A fitted model's guesses for possibly hypothetical materials (not calculations).

| Compound | Space group | Functional | Predicted least direct gap [eV] |
|---|---|---|---|
| triclinic C$_{12}$H$_{11}$Cl$_{2}$Si$_{3}$Zn | P$\bar{1}$ | ML-r²SCAN+rVV10 | 2.94 |
| monoclinic Hf$_{8}$Ba$_{5}$O$_{21}$ | C2/c | ML-PBE0 | 6.15 |
| BaZn2CrN4 | Amm2 | ML-DFT (r2SCAN) | 1.19 |
| orthorhombic Al$_{2}$BiLaO$_{6}$ | Pmc2$_{1}$ | ML-hybrid DFT (HSE06) | 4.73 |
| triclinic K$_{3}$Fr$_{2}$PH$_{8}$ | P$\bar{1}$ | ML-DFT (r2SCAN) | 2.32 |
| monoclinic GaScSiO$_{5}$ | C2/m | ML-hybrid DFT (HSE06) | 6.02 |
| triclinic Ag$_{2}$B$_{6}$Te$_{3}$As$_{4}$Se | P$\bar{1}$ | ML-hybrid DFT (HSE06) | 1.37 |
| cubic VKCs$_{2}$Br$_{6}$ | Fm$\bar{3}$m | ML-r²SCAN+U+rVV10 | 1.46 |
| trigonal Ca$_{3}$CsGe$_{3}$As$_{7}$ | P$\bar{3}$c1 | ML-r²SCAN+rVV10 | 0.51 |
| tetragonal ZnF$_{2}$ | P4$_{2}$/nmc | ML-DFT (r2SCAN) | 4.55 |
| monoclinic HgTl$_{8}$O$_{4}$ | C2/m | ML-hybrid DFT (HSE06) | 1.13 |
| KSnBiTe3 | P21/m | ML-r²SCAN+rVV10 | 1.14 |